Please note that all values here are machine-learned estimates of the indicated method's results, not actual calculations or measurements. Some random noise has been added.

Next is an interstitial Ti atom at the Ge(110) face beneath a layer of ZrZn (remark: an idealized interface), where ML-estimated r2SCAN puts the segregation energy (final minus initial energy as the dopant leaves the semiconductor interior for the best interface site) at -3.1 eV.
The ML-estimated HSE06 data give the pair dissociation energy (energy needed to split the neutral pair into isolated neutral defects) for a defect pair in silicon with one Mg atom in place of a host Si atom next to In occupying one Si site as 0.7 eV.
The entry for the interface between RuAl(110) and Mo2C(111) (ζ-Fe2N structure) containing C at a coverage of 0.54 ML (remark: not checked against measurements) records the ML-estimated r2SCAN work of separation as 3.26 J/m².
Density functional theory with ML-estimated r2SCAN puts the bulk-to-interface segregation energy for one As atom in place of a host Si atom at the SiGe(001) face beneath a layer of NbSi2 (remark: an idealized interface) at about -1.08 eV.
According to ML-estimated r2SCAN, the relaxed separation energy per unit area for the NiAl(110)/Ta-ended Ta2B(001) (CuAl2 structure) junction incorporating F at an areal density of 10.5 nm^-2 (remark: not checked against measurements) equals 0.2 J/m2.
For substitutional S sitting between the AuCu film and the Ge(110) surface (remark: an idealized interface), the segregation energy (best interface site versus semiconductor bulk, negative values favour pile-up) expected from ML-estimated r2SCAN is about -2.6 eV.
What does ML-estimated HSE06 give for the trapping energy (energy released when the neutral cluster binds one more neutral interstitial) of a single Na interstitial held at a monovacancy with three Mg substituted in its first shell in Si? 2.1 eV.
In this work, the complex binding energy (sum of the two neutral formation energies minus that of the neutral pair) for substitutional Se on the P site and Ca substituting for Ga side by side in zinc-blende GaP at the ML-estimated HSE06 level is 2.2 eV.
For reference, the ML-estimated HSE06 neutral complex binding energy for AlAs (F-43m) with Cl on the As sublattice sitting right next to interstitial Mo is about 0.34 eV.
Using ML-estimated r2SCAN, we find that the work of separation for Ag(001) on WSi2(001) (molybdenum disilicide structure) with Zr at a dose of 8.7e14 cm^-2 between them (remark: not checked against measurements) is 2.3 J/m2.
The value we adopt for the ML-estimated HSE06 total association energy (energy released when the vacancy and all dopants come together, all species neutral) of a dopant-vacancy complex of composition Bi2InV in Ge (Fd-3m) is about 4.1 eV.
The ML-estimated r2SCAN segregation energy (negative when the best interface site is more stable than a site inside the semiconductor) for the amorphous Ga2O3/Si3Ge(001) interface with the O interstitial (remark: an idealized interface; a learned potential made the glass) is -0.7 eV.
According to ML-estimated HSE06, the neutral complex binding energy for a single Cr interstitial in the first coordination shell of a single Sb atom replacing Ga in GaP equals 0.7 eV.
